Values estimated by a neural network (not simulated directly):

monoclinic CsZr2Sn3NbO13 (P21/m), (100) slab by ML-r2SCAN meta-GGA => ionization energy 4.92 eV
monoclinic RbGd2Bi2AsI18 (P21/c), (12-1) slab by ML-r²SCAN+rVV10 => ionization energy 6.31 eV
hexagonal calcium chromium iron oxide CaCrFe2O6 (P-62m), (10-10) slab by ML-r²SCAN+U => ionization energy 5.44 eV
triclinic Si2NiPdS6 (P-1), (111) slab by ML-r2SCAN meta-GGA => ionization energy 5.96 eV
tetragonal strontium scandium titanium oxide SrSc6Ti4O19 (I4/m), (100) slab by ML-r2SCAN meta-GGA => ionization energy 6.27 eV
monoclinic Ag3SbSe3 (P21/c), (110) slab by ML-r²SCAN+rVV10 => ionization energy 5.41 eV
orthorhombic Lu2Ge3O7S2 (Pbcm), (010) slab by ML-r2SCAN meta-GGA => ionization energy 6.81 eV
hexagonal titanium scandium oxide TiScO2 (P63/mmc), (10-12) slab by ML-r²SCAN+U+rVV10 => ionization energy 3.64 eV
orthorhombic gallium aluminum sulfide GaAlS3 (Pnma), (001) slab by ML-r2SCAN meta-GGA => ionization energy 6.77 eV
cubic sodium tin telluride Na4SnTe4 (P-43m), (100) slab by ML-r2SCAN meta-GGA => ionization energy 4.97 eV
tetragonal Na11Ta2Sb3Se3S21 (I41md), (100) slab by ML-r2SCAN meta-GGA => ionization energy 5.23 eV
orthorhombic Ta2Te2O11 (Imm2), (031) slab by ML-r2SCAN meta-GGA => ionization energy 7.07 eV
monoclinic zinc beryllium selenide ZnBeSe2 (Pm), (012) slab by ML-r²SCAN+rVV10 => ionization energy 6.12 eV
FeOCl-type zirconium nitride bromide, (001) slab by ML-r2SCAN meta-GGA => ionization energy 6.73 eV
monoclinic scandium molybdenum oxide Sc2Mo2O7 (C2/m), (10-1) slab by ML-r²SCAN+rVV10 => ionization energy 4.74 eV
triclinic lithium magnesium scandium sulfide LiMg2ScS4 (P-1), (10-1) slab by ML-r²SCAN+rVV10 => ionization energy 5.68 eV
orthorhombic lithium niobium chloride LiNb6Cl19 (Pmma), (110) slab by ML-r²SCAN+rVV10 => ionization energy 5.64 eV
orthorhombic Cd2SiTe4 (Pna21), (100) slab by ML-r2SCAN meta-GGA => ionization energy 5.42 eV
BeIn3As3Se (Pmn21), (211) surface by ML-r2SCAN meta-GGA => ionization energy 5.29 eV
trigonal yttrium aluminum selenide YAl3Se6 (P-31c), (3-1-21) slab by ML-r²SCAN+rVV10 => ionization energy 6.23 eV
beta-bismuth trifluoride, (101) slab by ML-r2SCAN meta-GGA => ionization energy 8.02 eV
rhombohedral RbSbO3 (R-3), (01-12) slab by ML-r2SCAN meta-GGA => ionization energy 5.15 eV
orthorhombic AgAsO3 (Cmcm), (010) slab by ML-r2SCAN meta-GGA => ionization energy 5.07 eV
tetragonal CuInSiTe4 (I-4), (101) slab by ML-r2SCAN meta-GGA => ionization energy 5.24 eV
orthorhombic thallium copper hafnium sulfide TlCuHfS3 (Pnma), (101) slab by ML-r²SCAN+D4 => ionization energy 4.39 eV
monoclinic Al2OF4 (P21/c), (10-1) slab by ML-r2SCAN meta-GGA => ionization energy 8.85 eV
triclinic thallium bismuth copper telluride TlBi2CuTe4 (P1), (102) slab by ML-r²SCAN+rVV10 => ionization energy 4.72 eV
tetragonal potassium perrhenate (I41/a), (001) slab by ML-r2SCAN meta-GGA => ionization energy 8.00 eV
tetragonal NaLa8As7Te2 (P-4m2), (112) slab by ML-r2SCAN meta-GGA => ionization energy 4.02 eV
hexagonal hafnium diselenide (P63/mmc), (0001) slab by ML-r2SCAN meta-GGA => ionization energy 6.01 eV
monoclinic rubidium thallium antimonide Rb2TlSb (P21/m), (001) slab by ML-r²SCAN+rVV10 => ionization energy 2.07 eV
Cs2AuI5 (I4mm), (105) surface by ML-r²SCAN+rVV10 => ionization energy 5.76 eV